Machine-learning estimates, not calculations

- sinoite (Si2N2O), Mn_Si substitution paired with a Te_N substitution: ML-estimated HSE06 (remark: shallow levels aren't counted) ε(0/-1) referenced to the valence band edge 3.57 eV
- wurtzite GaN, Si on N's site next to Zn on Ga's site: ML-HSE06 (remark: shallow levels aren't counted) +4/+2 level, VBM-referenced 0.92 eV
- alpha-quartz SiO2, Fe atom at an interstitial site beside a Mg_Si substitution: surrogate HSE06 (remark: shallow levels aren't counted) transition level above valence band (0/-1) 3.12 eV
- 4H-SiC, interstitial Mn adjacent to one Bi atom in place of a host C atom: ML-predicted HSE06 (remark: shallow levels aren't counted) thermodynamic +1/0 level above the valence band 2.2 eV
- zinc-blende GaP, S-on-P substitution and a vacant P site on neighbouring sites: ML-predicted HSE06 (remark: shallow levels aren't counted) 0/-1 ionization level above the VBM 1.73 eV
- HfO2 (space group Pca21), Sr on Hf's site next to interstitial Mn: ML-estimated HSE06 (remark: shallow levels aren't counted) thermodynamic charge transition level (+3/+2) from the valence band 1.11 eV
- wurtzite AlN, V_Al vacancy next to a Li_i interstitial: estimated HSE06 (remark: shallow levels aren't counted) E(+1/0) − E_VBM 1.03 eV
- monoclinic ZrO2 (space group P21/c), Al on Zr's site next to Mn on Zr's site: surrogate HSE06 (remark: shallow levels aren't counted) -2/-3 ionization level above the VBM 3.1 eV
- silicon, 1NN complex of one Ga atom in place of a host Si atom with the Al_Si substitutional defect: surrogate HSE06 (remark: shallow levels aren't counted) 0/-1 level relative to the VBM 0.41 eV
- theta-Al2O3 (space group C2/m), 1NN complex of S occupying one O site with one Ta atom in place of a host Al atom: surrogate HSE06 (remark: shallow levels aren't counted) position of the 0/-1 level above the VBM 6.2 eV
- tetragonal SrTiO3, nearest-neighbour configuration of one Cd atom in place of a host Sr atom and Si on the Ti sublattice: surrogate HSE06 (remark: shallow levels aren't counted) ε(+1/0) referenced to the valence band edge 0.46 eV
- anatase TiO2, Ba_Ti-Nb_Ti pair: ML-estimated HSE06 (remark: shallow levels aren't counted) energy of the +1/-1 transition above the valence band top 1.51 eV
- zircon (ZrSiO4), one In atom in place of a host Si atom adjacent to Nb at a site normally held by Si: ML-estimated HSE06 (remark: shallow levels aren't counted) transition level above valence band (-1/-2) 5.74 eV
- β-Ga2O3, complex of Mo at a Ga site and Ti replacing a Ga atom: estimated HSE06 (remark: shallow levels aren't counted) +4/+3 thermodynamic level (from VBM) 1.04 eV
- cubic Y2O3, single Se atom replacing O as a nearest neighbour of P occupying one Y site: surrogate HSE06 (remark: shallow levels aren't counted) transition level for +6/+4 relative to the VBM 0.18 eV
- bulk 2H-MoS2, complex of Li at a site normally held by Mo and a single O atom replacing S at nearest-neighbour separation: ML-predicted HSE06 (remark: shallow levels aren't counted) (-2/-3) level measured from the valence band maximum 1.1 eV
- hexagonal BN, Ga_B-Mn_i pair: ML-HSE06 (remark: shallow levels aren't counted) energy of the +1/0 transition above the valence band top 3.03 eV
- diamond-cubic Ge (space group Fd-3m), sulfur on the germanium site next to a N_i interstitial: ML-HSE06 (remark: shallow levels aren't counted) ε(+1/0) − E_V 0.54 eV
- cubic diamond (C), nearest-neighbour configuration of one Zn atom in place of a host C atom and substitutional Mg on the C site: ML-HSE06 (remark: shallow levels aren't counted) 0/-1 level relative to the VBM 2.7 eV
- zinc-blende ZnTe, Ge_Zn-La_Zn complex: ML-predicted HSE06 (remark: shallow levels aren't counted) +3/+1 thermodynamic level (from VBM) 0.55 eV
- InGaZnO4 (space group P2/m), Al occupying one In site as a nearest neighbour of a vacant O site, an ordered alloy: surrogate HSE06 (remark: shallow levels aren't counted) energy of the +2/0 transition above the valence band top 2.76 eV
- hafnon, HfSiO4, Si_Hf-Ta_Si complex: ML-estimated HSE06 (remark: shallow levels aren't counted) ε(+2/+1) referenced to the valence band edge 0.33 eV
- zinc-blende InP, nearest-neighbor pair of a Ta atom occupying an In site and Se on the P site: ML-estimated HSE06 (remark: shallow levels aren't counted) transition level above valence band (+3/+2) 0.4 eV
- bixbyite In2O3 (space group Ia-3), P_O-H_i pair: ML-predicted HSE06 (remark: shallow levels aren't counted) transition level above valence band (+6/+4) 0.98 eV